Estimated by a model fitted to DFT

{"formula": "La(001)/Sr-terminated SrHfO3(101) interface", "xc": "surrogate r2SCAN+rVV10", "remark": "this method failed a lab check: a work of adhesion's change between two substrates", "work of separation [J/m²]": 1.14}
{"formula": "CaFe2O4-type SrY2O4(001)/tetragonal CsN3(101) junction", "xc": "surrogate r2SCAN+rVV10", "work of separation [J/m²]": 0.77}
{"formula": "4H SiC(0001)B/trigonal SrMg2N2(0001) junction", "xc": "surrogate r2SCAN+rVV10", "work of separation [J/m²]": 2.76}
{"formula": "P21/c Pd7Se2(001) on Fm-3m Ag(100)", "xc": "surrogate r2SCAN+rVV10", "work of separation [J/m²]": 2.11}
{"formula": "tetragonal PdHg(110)/rhombohedral GeSb2Te4(0001) junction", "xc": "surrogate r2SCAN+rVV10", "remark": "this method failed a lab check: work of separation", "work of separation [J/m²]": 0.87}
{"formula": "tetragonal ZrO2(001)/monoclinic ZnV2O6(10-1) junction", "xc": "surrogate r2SCAN+rVV10", "work of separation [J/m²]": 0.91}
{"formula": "body-centered tetragonal In(101)/rhombohedral RbNdO2(10-14) junction", "xc": "surrogate r2SCAN+rVV10", "remark": "this method failed a lab check: work of separation", "work of separation [J/m²]": 0.57}
{"formula": "β-Mo2N(001)/orthorhombic FeAl3Si2(001) junction", "xc": "surrogate r2SCAN+rVV10", "work of separation [J/m²]": 3.71}
{"formula": "fcc Pt(111)/η′-Cu6Sn5(110) junction", "xc": "surrogate r2SCAN+rVV10", "work of separation [J/m²]": 3.13}
{"formula": "cubic Nb3Ge(110)/orthorhombic Mo2C(010) junction", "xc": "surrogate r2SCAN+rVV10", "work of separation [J/m²]": 5.38}
{"formula": "hexagonal Tm(0001)/orthorhombic Nb2C(201) junction", "xc": "surrogate r2SCAN+rVV10", "work of separation [J/m²]": 3.69}
{"formula": "tetragonal FePd(001)/tetragonal CoPt(001) junction", "xc": "surrogate r2SCAN+rVV10", "work of separation [J/m²]": 6.01}
{"formula": "tetragonal Ti2N(110)/tetragonal BaAu2O4(112) junction", "xc": "surrogate r2SCAN+rVV10", "remark": "this method failed a lab check: work of separation", "work of separation [J/m²]": 7.36}
{"formula": "tetragonal HfSiS(001)/L21 Co2MnAl(100) junction", "xc": "surrogate r2SCAN+rVV10", "work of separation [J/m²]": 1.83}
{"formula": "Pt(111)/Ti-terminated Ti2GaC(0001) interface", "xc": "surrogate r2SCAN+rVV10", "remark": "this method has passed no lab check, and failed one on pairs that react", "work of separation [J/m²]": 6.13}
{"formula": "P-6m2 NbN(10-11) on Pm-3m CuAu3(110)", "xc": "surrogate r2SCAN+rVV10", "work of separation [J/m²]": 3.25}
{"formula": "P63/mmc Zr(0001) on Fm-3m GeTe(110)", "xc": "surrogate r2SCAN+rVV10", "remark": "this method failed a lab check: work of separation", "work of separation [J/m²]": 2.4}
{"formula": "orthorhombic CaB2O4(001)/cubic Rb2SnCl6(110) junction", "xc": "surrogate r2SCAN+rVV10", "work of separation [J/m²]": 0.24}
{"formula": "orthorhombic PtSi(011)/cubic BaNbO3(110) junction", "xc": "surrogate r2SCAN+rVV10", "work of separation [J/m²]": 1.58}
{"formula": "tetragonal CoSn2(110)/tetragonal ZrAl3(101) junction", "xc": "surrogate r2SCAN+rVV10", "work of separation [J/m²]": 2.37}
{"formula": "orthorhombic ScSi(010)/tetragonal Th2N2Te(103) junction", "xc": "surrogate r2SCAN+rVV10", "remark": "this method failed a lab check: work of separation", "work of separation [J/m²]": 1.3}
{"formula": "hexagonal Cd(10-10)/hexagonal NiAs(10-11) junction", "xc": "surrogate r2SCAN+rVV10", "work of separation [J/m²]": 1.66}
{"formula": "Fm-3m Th(100) on F-43m GaAs(100)", "xc": "surrogate r2SCAN+rVV10", "remark": "this method failed a lab check: work of separation", "work of separation [J/m²]": 2.92}
{"formula": "orthorhombic Cu2SnTe3(101)/MAX-phase Zr2InN(0001) junction", "xc": "surrogate r2SCAN+rVV10", "work of separation [J/m²]": 2.66}
{"formula": "Aea2 Si2CN4(100) on Fm-3m Mg2Sn(111)", "xc": "surrogate r2SCAN+rVV10", "work of separation [J/m²]": 1}
{"formula": "C2/m Ga2O3(100) on F-43m NbFeSb(100)", "xc": "surrogate r2SCAN+rVV10", "work of separation [J/m²]": 1.05}
{"formula": "monoclinic BiO2(111)/hexagonal WSe2(0001) junction", "xc": "surrogate r2SCAN+rVV10", "work of separation [J/m²]": 0.4}
{"formula": "cubic MgSe(100)/trigonal BaMg2As2(0001) junction", "xc": "surrogate r2SCAN+rVV10", "work of separation [J/m²]": 0.71}
{"formula": "hexagonal Ru(10-10)/rhombohedral InF3(10-14) junction", "xc": "surrogate r2SCAN+rVV10", "remark": "this method failed a lab check: work of separation", "work of separation [J/m²]": 1.47}
{"formula": "cubic TiRu(100)/rhombohedral CrCl3(0001) junction", "xc": "surrogate r2SCAN+rVV10", "remark": "this method failed a lab check: work of separation", "work of separation [J/m²]": 1.13}
{"formula": "P4/nmm CaHCl(001) on Pnma Sb2S3(100)", "xc": "surrogate r2SCAN+rVV10", "work of separation [J/m²]": 0.22}
{"formula": "La(001)/ZnWO4(010) interface", "xc": "surrogate r2SCAN+rVV10", "remark": "this method failed a lab check: a work of adhesion's change between two substrates", "work of separation [J/m²]": 1.9}